Properties predicted by machine learning for materials that may not exist

## Li3PSe3S [Pmm2], (010) surface, from the bulk band edges
ML-hybrid DFT (HSE06) results
ionization potential: 6.18 eV

## silver aluminum telluride (AgAlTe2) [I-42d], (110) facet, from the bulk band edges
ML-hybrid DFT (HSE06) results
ionization potential: 5.66 eV

## amorphous Sr48Mo42Y10 oxide
ML-r2SCAN+rVV10 results
remark: a learned potential made the glass
volumetric mass density: 4.91 g/cc

## monolayer PdSe2 in contact with Rh(111)
ML-r2SCAN+rVV10 results
unrelaxed work of separation W_sep: 2.66 J/m2

## RbBaPuO4 [I4mm]
ML-DFT (r2SCAN) results
m_h: 4.8 mₑ

## amorphous Si0.39Ta0.34Mg0.27O1.27N0.42
ML-hybrid DFT (HSE06) results
remark: a learned potential made the glass
estimated band gap (tail states included): 3.75 eV

## Hf3N2 [Immm], (010) facet
ML-DFT (r2SCAN) results
work function φ: 3.10 eV

## GdNa2KBr6 [P2_1]
ML-DFT (r2SCAN) results
ion-clamped dielectric constant (r²SCAN): 2.84